Values estimated by a neural network for real and hypothetical materials (not first-principles results)

Q: What does ML-r2SCAN+rVV10 with HSE06 band edges give for ML WSSe (Se side down) contacted by zinc(10-10) (remark: this method failed a lab check)?
A: The n-type Schottky barrier is 1.0 eV.

Task: estimate the ML-r²SCAN result for hexagonal LiTa2B6 [P6/mmm, #191].
Answer: estimated band gap 0.0 eV

Q: What does ML-r²SCAN give for dilute-limit Zn incorporation in rhodium metal?
A: The enthalpy of dissolution of the solute from its elemental form is -0.6 eV.

Task: estimate the ML-r2SCAN+rVV10 result for cuprous chromite (11-20) covered by lithium hydroxide (001), fit 3 (remark: this method failed a lab check).
Answer: work of separation per unit area 0.8 J/m²

Q: What does ML-r2SCANh give for Ba4VBi3As4O20 [P1]?
A: The electronic dielectric constant is 3.5.

Q: What does ML-r2SCAN+rVV10 give for FeBi2I3ClO2 [R3m] (remark: without LO-TO splitting)?
A: The highest phonon wavenumber at q = 0 (without LO–TO splitting) is 453 cm⁻¹.

Task: estimate the ML-HSE06 with spin–orbit coupling result for Al0.75Ga0.25As0.75Sb0.25/Al0.25Ga0.75As on GaAs(001) (remark: this method failed a lab check).
Answer: hole barrier from Al0.75Ga0.25As0.75Sb0.25 into Al0.25Ga0.75As 0.2 eV

Task: estimate the ML-r²SCAN result for tetragonal CsPt4As4 (310) [I4/m, #87].
Answer: work function φ 4.0 eV

Task: estimate the ML-r2SCAN+rVV10 result for rhombohedral Al4PS3Cl3 (0001) [R-3m, #166].
Answer: surface energy 0.1 J/m²

Task: estimate the ML-r²SCAN result for the (101) surface of BaCr3In2Ga4Re2 [C2].
Answer: surface energy 1.1 J/m²

Task: estimate the ML-r²SCAN result for the scandium monosilicide/cadmium sulfide (000-1) metal-semiconductor junction.
Answer: specific interfacial energy -1.5 J/m²

Task: estimate the ML-r2SCAN with HSE06 band edges result for a Zn(Ga) center in triclinic CZn2GaSe4 [P-1, #2] (in the growth that favours it most) (remark: further charges may be stable).
Answer: formation energy with the Fermi level at midgap 0.1 eV

Task: estimate the ML-HSE result for orthorhombic Al2SiTe6 [Amm2, #38].
Answer: estimated band gap 1.3 eV

Q: What does ML-r²SCAN give for the (10-10) surface of Li2Cr2Os2O9 [P-3c1]?
A: The ionization potential is 4.9 eV.

Task: estimate the ML-r²SCAN result for monoclinic Ga2Ir3S4 (100) [P2_1/c, #14].
Answer: surface energy 0.9 J/m²

Task: estimate the ML-r²SCAN result for CuBe2GaS4 [I-42m].
Answer: static dielectric constant ε_0 8

Task: estimate the ML-HSE06 with spin–orbit coupling result for ZnO/Al0.1875Ga0.8125N on AlN(0001) (remark: this method failed a lab check).
Answer: hole barrier from ZnO into Al0.1875Ga0.8125N 0.3 eV

Q: What does ML-HSE give for antimony-tellurium-selenium glass (23 at.% Sb, 30 at.% Te and 47 at.% Se) (remark: a learned potential made the glass)?
A: The estimated bandgap without tail states is 1.3 eV.

Task: estimate the ML-r2SCAN on a learned potential's paths result for Al vacancy migration in hexagonal Hf3AlC2 [P6_3/mmc, #194] (path: the easiest).
Answer: activation energy for migration 0.8 eV

Task: estimate the ML-HSE06 with spin–orbit coupling result for the InAlP (In fraction 0.5625)/AlAsP (P fraction 0.5) interface, coherently strained to (001)-oriented GaAs (remark: this method failed a lab check).
Answer: electron barrier from In0.5625Al0.4375P into AlAs0.5P0.5 -0.3 eV

Task: estimate the ML-r²SCAN result for orthorhombic K2CaF4 [Pbam, #55].
Answer: effective hole mass 12 mₑ

Task: estimate the ML-r²SCAN result for tetragonal CaSn2O5 [P4_2/n, #86].
Answer: static dielectric constant ε_0 13

Q: What does ML-r²SCAN give for titanium-selenium-sulfur glass (22 at.% Ti, 29 at.% Se and 49 at.% S) (remark: a learned potential made the glass)?
A: The static dielectric constant is 15.

Q: What does ML-r2SCAN+rVV10 give for monoclinic gallium oxide (100) covered by Bi2Te2Se(0001) (remark: this method failed a lab check)?
A: The work of separation per unit area is 0.3 J/m².